Rough figures, taken from calculations and perturbed at random

approximate DFT (r2SCAN) gives Ge migration by the interstitial mechanism in BeO [P63mc] (wurtzite, charge +4) (remark: In r2SCAN another form that isn't compact lies up to 0.2 eV below the one that the barrier counts from) a migration barrier (in all three dimensions) of 2.89 eV.